formula	space group	case	method	remark	result
two-layer Sb2Se2O	-	-	ML-r²SCAN+rVV10	this method failed a lab check	work of adhesion 0.327 J/m^2
Sc4RhAgGa2	R-3m, rhombohedral	-	ML-r2SCAN	-	predicted band-gap energy 0.00 eV
amorphous HfSiO4–LaMg interface	-	-	ML-r2SCAN	a learned potential made the glass	unrelaxed work of separation 2.35 J/m^2
CsRbBeSe2	P-1, triclinic	-	ML-r²SCAN+rVV10	-	formation energy from the elements -1.25 eV atom⁻¹
TeSe	P1, triclinic	Se-site S, growth conditions most conducive to defect formation	ML-r²SCAN+rVV10 with HSE06 band edges	further charges may be stable	defect formation energy with EF halfway between the VBM and CBM 0.12 eV
orthorhombic Cu3Sn (100) on a hexagonal BeO (11-20) substrate, lattice match 2	-	-	ML-r²SCAN+rVV10	this method failed a lab check	interfacial work of separation 0.47 J/m^2
AlW(BO3)2	R3, rhombohedral	-	ML-r²SCAN+U	-	me* 3.3 mₑ
K2Mg2O3	P21/c	-	ML-r2SCAN	-	me* 0.40 mₑ
Na2Mn6GeS5	Fmm2, orthorhombic	-	ML-HSE06	-	predicted band-gap energy 1.87 eV
Zn0.8125Cd0.1875Te/In0.25Al0.75As0.375Sb0.625 on InP(001)	-	-	ML-HSE06+SOC	this method failed a lab check	valence band offset (Zn0.8125Cd0.1875Te relative to In0.25Al0.75As0.375Sb0.625) -0.21 eV
Ce3GaN	Pm-3m, cubic	-	ML-r2SCAN	-	formation energy from the elements -0.94 eV atom⁻¹
Mn16In4Ga3GeC8	P4/mmm	-	ML-r2SCAN	-	plasma frequency 2.34 eV